Estimated by a model fitted to DFT

compound  system  method  binding energy evaluated at the conduction band's bottom [eV]
β-Ga2O3  1NN complex of O on the Ga sublattice with Se on the O sublattice  surrogate HSE06  1.94